formula & functional & remark & valence-band offset (first layer minus the second layer) [eV] \\
\hline
GaAs/In$_{0.5}$Al$_{0.1875}$Ga$_{0.3125}$As$_{0.5625}$P$_{0.4375}$ heterojunction on InP(001) & ML-HSE06 with spin–orbit coupling & this method failed a lab check & 0.38 \\
Cd0.9375Mg0.0625S/Al0.3125Ga0.6875As0.75Sb0.25 on InP0.9375Sb0.0625(110) & ML-HSE06 with spin–orbit coupling & this method failed a lab check & -1.67 \\